# Predictions of a model fitted to DFT for possibly hypothetical materials (not calculations)

Calculations on Ag₃F₈Te (space group C222) with ML-DFT (r2SCAN) yield a formation energy of -1.53 eV per atom.
With ML-r2SCAN+rVV10, we obtain for amorphous Ta19La8Se44Zn29 (remark: a learned potential made the glass) an elastic modulus of 54 GPa.
With ML-DFT (r2SCAN), we obtain for Co₃Ga₅Ni₃Zr₅ (space group Cm) a formation energy of -0.53 eV per atom.
Calculations on LiMnSe₂ (space group P-31m) with ML-r2SCAN+rVV10 yield a bulk modulus B of 50.8 GPa.
With ML-r2SCAN with HSE06's shift, we obtain for a-Al₀.₄₄Y₀.₃₉Si₀.₁₇Ox (remark: a learned potential made the glass; this method failed a lab check) an estimated Tauc optical gap of 5.98 eV.
Calculations on a (001)-oriented surface of Fe₂HoPd (space group Pmma) with ML-RPBE yield an OH adsorption energy (RPBE) of -1.63 eV.
Calculations on Cmcm SrSn(111) on P2/c ZnWO4(010) with ML-r2SCAN+rVV10 (remark: this method failed a lab check) yield a W_sep of 0.88 J m-2.
With ML-DFT (r2SCAN), we obtain for a SbTi/a-HfSiO₄ gate stack, with 7 O/nm² at the interface (remark: a learned potential made the glass; this method failed a lab check) an EWF of 4.59 eV.
With ML-r2SCAN+rVV10, we obtain for AlAuKSn₇ (space group Cc) an estimated Eg of 0.10 eV.
With ML-r2SCAN+rVV10, we obtain for Cd₃Fr₆Ge₃Se₄Te₈ (space group I-42m) (temperature: 300) an isotropic average of the lattice thermal conductivity tensor at 300 K without isotopic disorder (phonon Boltzmann equation, r2SCAN meta-GGA) of 0.317 W m⁻¹ K⁻¹.
With ML-hybrid DFT (HSE06), we obtain for N on S's site in Ag2Al2SeS3 (space group C2) (remark: further charges may be stable) a transition level ε(0/−1) measured from the VBM of 0.61 eV.
Calculations on BaCeO₆SrZr (space group P2₁) with ML-DFT (r2SCAN) yield an effective mass (holes) of 3.03 m_0.